glassy Co62Fe22Si10C6 was studied in ML-r²SCAN (remark: a learned potential made the glass; the modulus is about 15% above a fully relaxed glass's), where its Young's modulus E equals 162 GPa.

Within ML-r2SCAN+rVV10, amorphous In37Ge20Se43 (remark: a learned potential made the glass) is found to have a Young's modulus E of 38.1 GPa.